Surrogate-model predictions

When the nitrogen–lutetium complex ($\mathrm{N_{O}}$–$\mathrm{Lu_{Ga}}$) in β-Ga$_{2}$O$_{3}$ (C2/m, no. 12) is calculated with ML-HSE (remark: shallow levels aren't counted), the (0/−) level relative to the valence band maximum is 2.4 eV.